| Compound | Space group | Functional | Interband ε2 (2 eV) |
|---|---|---|---|
| Pd3IrSc4 | Pmm2, orthorhombic | ML-DFT (r2SCAN) | 15.3 |
| Ti14In4B7SbS15 | Amm2 | ML-DFT (r2SCAN) | 15.1 |
| Y4GeSiS2 | I-4m2, tetragonal | ML-DFT (r2SCAN) | 10.0 |
| Sn2Cu5Sc4HfLa5 | Cmcm, orthorhombic | ML-DFT (r2SCAN) | 17.4 |
| CoKH3 | P6_3/mmc, hexagonal | ML-DFT (r2SCAN) | 0.340 |
| YAl21Si2Ir2Au3 | P4/nmm | ML-DFT (r2SCAN) | 25.4 |
| NbHf4C5 | I4/mmm, tetragonal | ML-DFT (r2SCAN) | 12.3 |
| BiNi5Y12 | Immm, orthorhombic | ML-DFT (r2SCAN) | 16.7 |
| Hf2La2C3 | C2/m, monoclinic | ML-DFT (r2SCAN) | 11.9 |
| InMgYBa | F-43m, cubic | ML-DFT (r2SCAN) | 19.7 |
| Ca2LaCu6Si6Ir3 | P-3m1, trigonal | ML-DFT (r2SCAN) | 13.2 |
| V3Zr2ScN3 | Pmmn, orthorhombic | ML-DFT (r2SCAN) | 19.2 |
| Pd2VY | P4/mmm, tetragonal | ML-DFT (r2SCAN) | 17.4 |
| Ga2PtRh | P2_1/m, monoclinic | ML-DFT (r2SCAN) | 16.9 |
| FePd4MgSc2 | R-3m, rhombohedral | ML-DFT (r2SCAN) | 9.6 |
| Rh8YTe2 | C2/m, monoclinic | ML-DFT (r2SCAN) | 27.0 |
| Ga3SnRh4Ca2 | P-4m2, tetragonal | ML-DFT (r2SCAN) | 16.2 |
| Ba5Ce4In12Pd3Ru11 | Pm | ML-DFT (r2SCAN) | 18.1 |
| Cr2RhGe2 | I4/mmm, tetragonal | ML-DFT (r2SCAN) | 21.5 |
| InRuCa2 | C2/m, monoclinic | ML-DFT (r2SCAN) | 15.7 |
| IrCr4V5 | P4/mmm, tetragonal | ML-DFT (r2SCAN) | 28.3 |
| CuGa2Mg2 | C2/c, monoclinic | ML-DFT (r2SCAN) | 27.0 |
| AgCuPdGe2 | I-4m2, tetragonal | ML-DFT (r2SCAN) | 14.9 |
| AgPd5Ni3 | I4mm, tetragonal | ML-DFT (r2SCAN) | 17.3 |